Neural-network predictions (not calculations):

InAs(100)/Pt2Ga3 interface
functional: ML-r2SCAN with HSE06 band edges
remark: this method failed a lab check
n-type barrier height: -0.32 eV

AgTaO3/SrSn0.5Ge0.5O3 on Ba0.5Ca0.5TiO3(001)
functional: an ML model of a dielectric-dependent hybrid+SOC
remark: this method failed a lab check
CBO (SrSn0.5Ge0.5O3 − AgTaO3): -0.45 eV

ZrSe2 monolayer on an Au(100) electrode
functional: ML-r2SCAN+rVV10
unrelaxed work of adhesion: 0.75 J m⁻²

Hf2Mn2Al3Zn3Fe4 (P4/mmm)
functional: ML-r²SCAN
modulus of rigidity: 60 GPa

V2O5 in bilayer form
functional: ML-r2SCAN+rVV10
remark: this method failed a lab check
separation energy per unit area: 0.435 J m⁻²

V6Ge5 (P3112), (2-1-14) surface
functional: an ML model of the study of adsorption in HSE06+D4 (starting from r2SCAN's structures)
ΔE_ads of H (HSE06-D4): -0.96 eV

Sr4OCl6 (P63mc)
functional: ML-r2SCAN and r2SCAN+rVV10
static dielectric constant κ: 7.6

ZnPtF6 (R-3), Ag on Zn's site
functional: ML-DD-RSH-CAM
remark: further charges may be stable
(0/-) acceptor level above the valence band: 4.01 eV